* PbS (space group #225), S vacancy diffusion, ion charge: -2, path: the easiest: ML-r²SCAN+rVV10 on a learned potential's paths diffusion barrier 1.57 eV
* ZnSiO3 (space group #14), Zn diffusing interstitially, ion charge: 2, path: the easiest: ML-HSE06 on a learned potential's paths diffusion barrier 0.91 eV